Learned estimates of DFT results for known or invented materials (not simulated directly).

With ML-r2SCAN with HSE06 band edges, we obtain for Hf2Ga on O-terminated diamond(001) (remark: this method failed a lab check) an electron barrier of 2.84 eV. Calculations on HgRb₄F₇ [Pm] with ML-DFT (r2SCAN) yield an electronic permittivity of 2.47. With ML-r2SCAN, quasi-harmonic to first order, we obtain for ordered Cd₀.₇₅Zn₀.₂₅Se [R-3m] a mean linear thermal expansion at 300 K by r2SCAN of 18.3 10⁻⁶/K. Calculations on Al₃Zr₂Pd [R-3m] with ML-DFT (r2SCAN) yield a shear modulus of 86 GPa. With ML-DD-RSH-CAM, we obtain for vanadium at the Sn position in Sn₂Ba₃ [P4₃2₁2] (remark: further charges may be stable) a transition level above valence band (0/-1) of 0.48 eV. With ML-DFT (r2SCAN), we obtain for In₃AgTi₄ [I4/mmm] a plasma frequency of 2.77 eV. With ML-r2SCAN+rVV10, we obtain for a film of Ni(111) on HfN(110) (rock salt type) (remark: this method failed a lab check) a work of separation of 3.91 J/m². With ML-r2SCAN+rVV10 with HSE06 band edges, we obtain for Li₂AgSb(110) [F-43m] on top of CaTe(100) [Fm-3m] a valence offset (film less substrate) of 1.86 eV.